# ML estimates for possibly hypothetical materials

compound; symmetry; system; method; remark; result
Na2AlTaO5; P2_1/c; (100) surface, from the bulk band edges; ML-HSE06; -; valence band maximum below the vacuum level 6.63 eV
Tl4O(CO3); P21/m; -; ML-r²SCANh; without LO-TO splitting; highest Γ-point phonon frequency 1525 cm-1